Machine-learning estimates, not calculations

ML-predicted r2SCAN+rVV10 gives ZrTe2(0001) covered by CoSi(111) a work of separation (WoS) of 1.3 J/m². ML-predicted r2SCAN+rVV10 gives ZrOS(100) covered by HfH2(101) (remark: this method failed a lab check: work of separation) a work of separation (WoS) of 1.92 J/m². ML-predicted r2SCAN+rVV10 predicts that YTaO4(001) covered by TaO2(101) (remark: this method failed a lab check: work of separation) has a work of separation (WoS) of 2.58 J/m². ML-predicted r2SCAN+rVV10 gives the IrO2(100)–Zn(0001) interface (remark: this method has passed no lab check, and failed one on pairs that react) an interfacial cleavage energy of 2.51 J/m². ML-predicted r2SCAN+rVV10 gives the ZrSiO4(101)–Sb(0001) interface (remark: this method failed a lab check: a work of adhesion's change between two substrates) an interfacial cleavage energy of 0.42 J/m². ML-predicted r2SCAN+rVV10 predicts that Pt(110) covered by TaAs2(20-1) has a work of separation (WoS) of 3.25 J/m². ML-predicted r2SCAN+rVV10 predicts that Al(111) covered by Y5Ge3(0001) has a work of separation (WoS) of 1.96 J/m². ML-predicted r2SCAN+rVV10 predicts that GdSb(100) covered by YSe(100) has a work of separation (WoS) of 1.24 J/m². ML-predicted r2SCAN+rVV10 predicts that Ag2BaS2(10-11) covered by SnS(100) has a work of separation (WoS) of 0.46 J/m². ML-predicted r2SCAN+rVV10 predicts that ScGe(111) covered by 1T'-MoTe2(001) has a work of separation (WoS) of 0.71 J/m². ML-predicted r2SCAN+rVV10 predicts that P4/mmm FePt(100) on R-3c LaAlO3(11-20) (remark: this method failed a lab check: work of separation) has a work of separation (WoS) of 1.77 J/m². ML-predicted r2SCAN+rVV10 gives CaSe(100) covered by Li2S(110) a work of separation (WoS) of 0.37 J/m². ML-predicted r2SCAN+rVV10 predicts that Cmcm TiSi2(010) on P63/mmc Hf2S(0001) has a work of separation (WoS) of 4.37 J/m². ML-predicted r2SCAN+rVV10 predicts that Ca2Ga2O5(010) covered by CaNb2O6(010) has a work of separation (WoS) of 1.86 J/m². ML-predicted r2SCAN+rVV10 predicts that PrSF(001) covered by bcc W(110) (remark: this method failed a lab check: work of separation) has a work of separation (WoS) of 1.91 J/m². ML-predicted r2SCAN+rVV10 gives Ca2PI(0001) covered by Cu3Al(100) (remark: this method failed a lab check: work of separation) a work of separation (WoS) of 0.22 J/m². ML-predicted r2SCAN+rVV10 gives P-3m1 Ho2O2Se(01-11) on Fd-3m C(100) a work of separation (WoS) of 1.98 J/m². ML-predicted r2SCAN+rVV10 gives cubic GeTe(100) covered by Y5Si3(10-10) (remark: this method failed a lab check: work of separation) a work of separation (WoS) of 2.32 J/m². ML-predicted r2SCAN+rVV10 predicts that PtGe2(101) covered by TiN(100) has a work of separation (WoS) of 1.4 J/m². ML-predicted r2SCAN+rVV10 gives Pm-3m YPt3(111) on Fm-3m TiN(100) a work of separation (WoS) of 2.19 J/m². ML-predicted r2SCAN+rVV10 predicts that Fe3Si(111) covered by NbAs(101) has a work of separation (WoS) of 3.62 J/m². ML-predicted r2SCAN+rVV10 gives the RuB2(110)–Co(0001) interface (remark: this method has passed no lab check, and failed one on pairs that react) an interfacial cleavage energy of 4.06 J/m². ML-predicted r2SCAN+rVV10 predicts that Pm-3m Ti3AlN(100) on P63/mmc Hf(0001) has a work of separation (WoS) of 3.67 J/m². ML-predicted r2SCAN+rVV10 gives TiSi(210) covered by Pb(100) a work of separation (WoS) of 1.26 J/m².